Rough figures, taken from calculations and perturbed at random

compound  symmetry  case  method  remark  E_bind for Fermi level at the host's own trapped hole's level (> 0 is attractive) [eV]
HfO2  Pca21  Sr on Hf's site next to Zr on Hf's site  approximate HSE06  the host may rearrange around Sr_Hf–Zr_Hf(+2); the host may rearrange around Sr_Hf(+2)  -0.33